Output of a DFT surrogate for possibly hypothetical materials (not calculations)

tetragonal Nb₄Rh₅Ge₅ (I4̄)
functional: ML-r2SCAN + spin-orbit coupling
CB spin splitting: 0.1 meV

cubic TaRuIrCo (F4̄3m)
functional: ML-r2SCAN meta-GGA
ε_2^inter(3 eV): 31.5

monoclinic RbCaAsS₄ (P2₁/m)
functional: ML-r2SCAN+rVV10 shifted to the HSE06 gap
Abbe number V_d: 16.3

orthorhombic Hg₂PoSe (Amm2)
functional: ML-r2SCAN+rVV10
N(E_F): 0.065 per eV per atom